ML-r2SCAN gives non-crystalline Si<sub>0.73</sub>Al<sub>0.27</sub>O<sub>1.676</sub>N<sub>0.126</sub> (remark: a learned potential made the glass) a ΔE<sub>f</sub> of -2.79 eV atom⁻¹.